| Crystal | Symmetry | Theory | Remark | Result |
|---|---|---|---|---|
| Mo4TaTiSc4C10 | R-3m | ML-r2SCAN | - | plasma frequency 3.07 eV |
| InAlAs (50% In)/In0.1875Al0.8125As0.1875Sb0.8125 heterostructure, pseudomorphic on InP(001) | - | ML-HSE06 with spin–orbit coupling | this method failed a lab check | electron barrier from the first layer into the second 0.39 eV |
| InZnKSe3 | Cmcm | ML-r2SCAN | - | electronic permittivity by r2SCAN 6.18 |
| amorphous SiO2/HfO2 with an oxide layer of 75% Nd and 25% La | - | ML-r2SCAN | a learned potential made the glass; this method failed a lab check; the HfO2 is largely crystalline | threshold shift -0.597 V |